Machine-learning estimates, not calculations

According to ML-HSE06, N on the O sublattice adjacent to substitutional C on the O site in β-Ga2O3 has a pair binding energy at total charge +3 of 3.25 eV.

At the ML-r2SCAN level, I migration by the interstitial mechanism in GeO2 [P42/mnm] (rutile, charge -1) shows a migration barrier of 0.93 eV.

According to ML-predicted HSE06, Al on Zr's site next to Cu on Hf's site in Hf0.5Zr0.5O2 in hafnia's polar orthorhombic form, with Hf and Zr in alternate (001) planes (remark: shallow levels aren't counted) has a transition level below conduction band (-3/-4) of 2.52 eV.

According to ML-HSE06, the Se_O-Li_i pair in monoclinic HfO2 (remark: shallow levels aren't counted) has a ε(+7/+5) above the valence band maximum of 0.53 eV.

According to ML-predicted HSE06, interstitial Be in the first coordination shell of Si substituting for Hf in hafnon, HfSiO4 (remark: shallow levels aren't counted) has a 0/-2 ionization level above the VBM of 5.97 eV.

According to ML-predicted r2SCAN, the Ge_Ga-V_Ga pair [+2] in GaSb [F-43m] (zinc-blende) has a migration barrier of 1.85 eV.

According to ML-HSE06, the P_C-H_i complex in diamond (remark: shallow levels aren't counted) has a +2/+1 ionization level above the VBM of 0.53 eV.

According to ML-predicted r2SCAN, vacancy-mediated Sb diffusion in ZrO2 [P21/c] (monoclinic, on Zr's site, paired with a vacancy of Zr, charge -3) has an energy barrier for diffusion (excluding formation) of 2.74 eV.

According to surrogate HSE06, Nb migration by the vacancy mechanism in BAs [F-43m] (zinc-blende, on B's site, paired with a vacancy of B, charge 0) has a diffusion barrier of 3.96 eV.

At the ML-estimated HSE06 level, a nearest-neighbor pair of a F_i interstitial and a chlorine atom at an interstitial site in sinoite (Si2N2O) shows a binding energy of the neutral pair of 3.29 eV.

According to ML-predicted HSE06, Ta on the Si sublattice adjacent to one Sc atom in place of a host Si atom in zircon, ZrSiO4 has a fixed-charge binding energy (q = -1) of 0.18 eV.

According to surrogate HSE06, the Be_Sn substitutional defect as a nearest neighbour of Mo on the Sn sublattice in litharge-type SnO (remark: shallow levels aren't counted) has a transition level above valence band (+2/0) of 0.08 eV.

At the ML-HSE06 level, a missing Si atom beside a C_O substitution in α-quartz SiO2 shows an energy released by the reaction C_O(0) + v_Si(-1) → C_O–v_Si(-1) of 6.52 eV.

According to ML-predicted HSE06, Cl on Ge's site next to interstitial Cl in diamond-cubic Ge has a binding energy when E_F lies at mid-gap of 1.59 eV.

At the ML-predicted HSE level, the complex formed by interstitial vanadium and interstitial vanadium in zinc-blende GaAs shows a binding energy (positive if they attract) (Fermi level at the valence band's top) of -0.48 eV.

At the ML-predicted HSE06 level, Re_Zn bound to a nearest-neighbour Zn vacancy in charge state -2 in ZnSe (zinc-blende) shows a migration barrier of 1.75 eV.

According to ML-HSE06, the 1NN complex of Ta substituting for Al with one S atom in place of a host O atom in rhombohedral perovskite LaAlO3 (remark: shallow levels aren't counted) has a +2/+1 transition level relative to the CBM (downward) of 1.01 eV.

At the ML-estimated HSE06 level, Li on the Y sublattice and substitutional P on the O site on neighbouring sites in bixbyite Y2O3 (remark: shallow levels aren't counted) shows a thermodynamic +1/-1 level above the valence band of 3.23 eV.

According to surrogate r2SCAN, Hf in interstitial configuration in charge state +3 in CdTe [F-43m] (zinc-blende) has a rate-limiting migration barrier of 1.17 eV.

At the surrogate HSE06 level, the Fe_Mg–V_Mg complex carrying total charge 0 in MgO (rock-salt) shows a migration barrier of 2.64 eV.

According to ML-HSE06, the F_S substitutional defect and Na at an interstitial site on neighbouring sites in zinc-blende ZnS [F-43m] has a binding energy with pair and constituents neutral of 1.88 eV.

According to estimated HSE06, a nearest-neighbor pair of substitutional niobium on the silicon sublattice and a magnesium atom occupying a silicon site in beta-Si3N4 (remark: shallow levels aren't counted) has a transition level above valence band (+1/0) of 0.36 eV.

According to ML-predicted r2SCAN, the +3 state of interstitially diffusing Ga in bulk 2H-MoS2 has a hopping barrier for long-range diffusion of 1.13 eV.

According to estimated HSE06, a vacant indium site next to a chlorine atom at an interstitial site in zinc-blende InP has a neutral-state association energy of 2.22 eV.